Machine-learning estimates, not calculations

Task: estimate the estimated r2SCAN+rVV10 result for PdCoO2 (01-15) on a LaRu2 (111) substrate.
Answer: work of separation 3.3 J/m²

Q: What does estimated r2SCAN+rVV10 give for W (110) bonded to YB-terminated YB2 (11−21) (remark: this method has passed no lab check, and failed one on pairs that react)?
A: The work of separation is 4.5 J/m².

Task: estimate the estimated r2SCAN+rVV10 result for Ti3AlC2 (0001) on a CsAgO (110) substrate (remark: this method failed a lab check: work of separation).
Answer: work of separation 3.3 J/m²

Task: estimate the estimated r2SCAN+rVV10 result for P6/mmm TiB2(10-12) on P63/mmc Zn(0001).
Answer: work of separation 2.6 J/m²

Q: What does estimated r2SCAN+rVV10 give for YPt2 (110) on a HfW2 (110) substrate?
A: The work of separation is 5.1 J/m².

Task: estimate the estimated r2SCAN+rVV10 result for Ga (010) bonded to Ta-terminated ε-TaN-type TaN (0001) (remark: this method has passed no lab check, and failed one on pairs that react).
Answer: work of separation 4.1 J/m²

Q: What does estimated r2SCAN+rVV10 give for BaMoO3 (100) on a TaIr3 (111) substrate?
A: The work of separation is 2.8 J/m².

Q: What does estimated r2SCAN+rVV10 give for LaCuO2 (01-12) on a TbPO4 (110) substrate?
A: The work of separation is 0.9 J/m².